According to ML-r²SCAN+rVV10, monoclinic TaAs₂(201̄)/cubic GaP(110) (remark: this method failed a lab check) has a work of separation of 1.1 J/m². According to ML-r²SCAN+rVV10, I41/amd HfSiO4(100) on R-3m CaGa2As2(11-20) (remark: this method failed a lab check) has a work of separation of 0.9 J/m². At the ML-r²SCAN+rVV10 level, orthorhombic TiSi(001)/L-Mg₂NF(001) (remark: this method failed a lab check) shows a work of separation of 1.3 J/m². According to ML-r²SCAN+rVV10, cubic LuPd(100)/orthorhombic BaZnF₄(010) (remark: this method failed a lab check) has a work of separation of 1.2 J/m². At the ML-r²SCAN+rVV10 level, hexagonal Mg(0001)/monoclinic Ni₃Sn₄(100) (remark: this method failed a lab check) shows a work of separation of 2.2 J/m². At the ML-r²SCAN+rVV10 level, trigonal Ge₂Sb₂Te₅(0001)/tetragonal MgF₂(110), fit 3 (remark: this method failed a lab check) shows a work of separation of 0.2 J/m². According to ML-r²SCAN+rVV10, Im-3m Nb(100) on Fm-3m RbF(100) (remark: this method failed a lab check) has a work of separation of 0.6 J/m². At the ML-r²SCAN+rVV10 level, body-centered cubic Mo(110)/trigonal SrGeTeO₆(0001) (remark: this method failed a lab check) shows a work of separation of 0.5 J/m². At the ML-r²SCAN+rVV10 level, anti-ThCr2Si2-type La₂BiO₂(103)/face-centered cubic Pt(111) (remark: this method failed a lab check) shows a work of separation of 2.2 J/m². At the ML-r²SCAN+rVV10 level, Cmcm Sr3Sn2O7(100) on Imma Zn2SnO4(101) [spinel (111)] (remark: this method failed a lab check) shows a work of separation of 1.7 J/m². According to ML-r²SCAN+rVV10, Fm-3m Ag(110) on Fm-3m NaBr(100) (remark: this method failed a lab check) has a work of separation of 0.4 J/m². According to ML-r²SCAN+rVV10, cubic PbSe(111)/tetragonal NaMgAs(001) (remark: this method failed a lab check) has a work of separation of 0.6 J/m². At the ML-r²SCAN+rVV10 level, face-centered cubic Au(111)/Dy₂GeAs₄(100) (Pnma) (remark: this method failed a lab check) shows a work of separation of 1.7 J/m². At the ML-r²SCAN+rVV10 level, cubic SrO(100)/α-W(100), fit 2 (remark: this method failed a lab check) shows a work of separation of 1.7 J/m². According to ML-r²SCAN+rVV10, monoclinic MgWO₄(010)/orthorhombic ScAlN₂(110) [wurtzite (10-10)] (remark: this method failed a lab check) has a work of separation of 1.6 J/m². According to ML-r²SCAN+rVV10, hexagonal CrSb(0001)/orthorhombic Sr₂Ta₂O₇(010) (remark: this method failed a lab check) has a work of separation of 1.2 J/m². At the ML-r²SCAN+rVV10 level, cubic TmMg(110)/cubic YNiBi(110), fit 2 (remark: this method failed a lab check) shows a work of separation of 2.0 J/m². At the ML-r²SCAN+rVV10 level, hexagonal HfB₂(101̄1)/tetragonal TiSb₂(110), fit 2 (remark: this method failed a lab check) shows a work of separation of 2.3 J/m². At the ML-r²SCAN+rVV10 level, trigonal SiO₂(101̄0)/B₂MoO₆(120) (Pca2₁) (remark: this method failed a lab check) shows a work of separation of 2.0 J/m². According to ML-r²SCAN+rVV10, cubic Laves phase HfMo₂(100)/cubic BAs(110) (remark: this method failed a lab check) has a work of separation of 3.5 J/m². According to ML-r²SCAN+rVV10, Fm-3m NbN(100) on I41/a CaMoO4(001), fit 3 (remark: this method failed a lab check) has a work of separation of 1.3 J/m². According to ML-r²SCAN+rVV10, F-43m InSb(110) on P63/mcm Ti5Si3(10-11) (remark: this method failed a lab check) has a work of separation of 2.0 J/m². At the ML-r²SCAN+rVV10 level, trigonal Ta₂C(011̄1)/hexagonal MoSe₂(0001), fit 2 (remark: this method failed a lab check) shows a work of separation of 1.0 J/m². At the ML-r²SCAN+rVV10 level, Im-3m Mo(110) on P21/c SrNb2O6(010) (remark: this method failed a lab check) shows a work of separation of 1.8 J/m².